1. HfMoAuAl (Pmmm): ML-DFT-r2SCAN average elastic wave velocity vm 2.72 km/s
2. cubic Cu₂O₇Tm₂ (Fd3̄m): ML-r²SCAN+U (remark: 4f moments left out) energy change from FM to the most stable non-FM ordering -1 meV per magnetic atom
3. rhombohedral Co₉Cu₂Y (R3̄m): ML-DFT-r2SCAN transport spin polarisation 71 %
4. Zn2MnO4 (P4122): ML-r²SCAN+U largest phonon band gap 8 cm^-1
5. hexagonal molybdenum diselenide (0001) covered by tetragonal tin dioxide (100): ML-r²SCAN+rVV10 interface dipole 0.71 eV
6. trigonal magnesium fluorosulfate (P3̄): ML-r²SCAN+U+rVV10 shifted to the HSE06 gap refractive index nc at 589 nm 1.48
7. monoclinic Br₂CaI (C2/m): ML-r²SCAN+rVV10 density of states effective mass for electrons 3.7 mₑ
8. cubic Ga₄P₃Sb (P4̄3m): ML-r²SCAN+rVV10 and r²SCAN piezoelectric voltage constant g33 maximized over crystal orientation 16 mV m/N